Values estimated by a neural network for possibly hypothetical materials:

Q: What does ML-DFT (r2SCAN) give for Fe4CoNiPt6 (space group Cmmm)?
A: The absorption of a small sphere in water (700 to 1350 nm) is 4.31 μm²/μm³.

Task: estimate the ML-DFT (r2SCAN) result for Ti2PtZn6 (space group P-3m1).
Answer: absorption of a small sphere in water (700 to 1350 nm) 4.90 μm²/μm³

Task: estimate the ML-DFT (r2SCAN) result for LaYCo2 (space group Pmc21).
Answer: absorption of a small sphere in water (700 to 1350 nm) 4.10 μm²/μm³

Task: estimate the ML-DFT (r2SCAN) result for Bi3SrMg8 (space group R3m).
Answer: absorption of a small sphere in water (700 to 1350 nm) 4.95 μm²/μm³

Task: estimate the ML-DFT (r2SCAN) result for ScPdGa (space group P-62m).
Answer: absorption of a small sphere in water (700 to 1350 nm) 6.00 μm²/μm³

Task: estimate the ML-DFT (r2SCAN) result for Ta4GeZn2As (space group P-6m2).
Answer: absorption of a small sphere in water (700 to 1350 nm) 4.79 μm²/μm³

Task: estimate the ML-DFT (r2SCAN) result for RuAl4 (space group I-42m).
Answer: absorption of a small sphere in water (700 to 1350 nm) 4.33 μm²/μm³

Task: estimate the ML-DFT (r2SCAN) result for YIrPd2Ga4 (space group R-3m).
Answer: absorption of a small sphere in water (700 to 1350 nm) 5.90 μm²/μm³

Task: estimate the ML-r²SCAN+rVV10 result for Zr3Se5 (space group Fddd).
Answer: absorption of a small sphere in water (700 to 1350 nm) 12.3 μm²/μm³

Task: estimate the ML-DFT (r2SCAN) result for Hf3ZrCr2InGe2C3 (space group Cm).
Answer: absorption of a small sphere in water (700 to 1350 nm) 4.65 μm²/μm³

Q: What does ML-DFT (r2SCAN) give for YSb4 (space group Imma)?
A: The absorption of a small sphere in water (700 to 1350 nm) is 3.19 μm²/μm³.

Task: estimate the ML-DFT (r2SCAN) result for Y3Au2Ni9 (space group Fm-3m).
Answer: absorption of a small sphere in water (700 to 1350 nm) 4.29 μm²/μm³

Task: estimate the ML-DFT (r2SCAN) result for Ca2ScIn4Ga2 (space group Pm).
Answer: absorption of a small sphere in water (700 to 1350 nm) 4.15 μm²/μm³

Q: What does ML-DFT (r2SCAN) give for CaAu5Si2 (space group Immm)?
A: The absorption of a small sphere in water (700 to 1350 nm) is 5.42 μm²/μm³.

Task: estimate the ML-DFT (r2SCAN) result for Mg6PdGa5 (space group Cmmm).
Answer: absorption of a small sphere in water (700 to 1350 nm) 1.46 μm²/μm³

Q: What does ML-r²SCAN+rVV10 give for MgBi4 (space group Cmcm)?
A: The absorption of a small sphere in water (700 to 1350 nm) is 2.83 μm²/μm³.